Surrogate-model predictions

{"compound": "diamond cubic Si", "space_group": "Fd-3m", "system": "interstitial Mn next to interstitial Mn", "method": "ML-DFT-HSE06", "binding energy (positive if they attract) (Mn_i(0) + Mn_i(+1) → Mn_i–Mn_i(+1)) [eV]": 1.04}
{"compound": "GaN", "system": "pair made of a Be atom occupying a Ga lattice site and a Ni interstitial (Be_Ga–Ni_i)", "method": "ML-DFT-HSE06", "remark": "shallow levels aren't counted", "transition level above valence band (+1/0) [eV]": 1.62}
{"compound": "zircon-type ZrSiO4", "system": "pair made of a Nb atom occupying a Si lattice site and a Zn atom occupying a Si lattice site (Nb_Si–Zn_Si)", "method": "surrogate DFT-HSE06", "remark": "shallow levels aren't counted", "transition level below conduction band (0/-1) [eV]": 5.1}
{"compound": "low quartz (SiO2)", "system": "pair made of an As atom occupying a Si lattice site and a Be atom occupying a Si lattice site (As_Si–Be_Si)", "method": "ML-DFT-HSE06", "binding energy (positive if they attract) (As_Si(+1) + Be_Si(-2) → As_Si–Be_Si(-1)) [eV]": 2.58}
{"compound": "diamond (C)", "system": "pair made of a Te substitutional and a Co interstitial (Te_C–Co_i)", "method": "ML-DFT-HSE06", "remark": "shallow levels aren't counted", "transition level above valence band (0/-1) [eV]": 4.62}
{"compound": "monoclinic HfO2", "space_group": "P21/c", "system": "Si on Hf's site next to interstitial Fe", "method": "surrogate DFT-HSE06", "remark": "shallow levels aren't counted", "transition level above valence band (+3/+2) [eV]": 1.85}
{"compound": "CuAu-type GaInAs2", "system": "pair made of a Fe atom occupying a Ga lattice site and a Ge atom occupying an In lattice site (Fe_Ga–Ge_In), an ordered alloy", "method": "ML-DFT-HSE06", "binding energy (positive if they attract) (Fe_Ga(0) + Ge_In(+1) → Fe_Ga–Ge_In(+1)) [eV]": 0.04}
{"compound": "anatase TiO2", "system": "interstitial vanadium diffusion, charge state +2", "method": "estimated DFT-r2SCAN", "migration barrier [eV]": 1.2}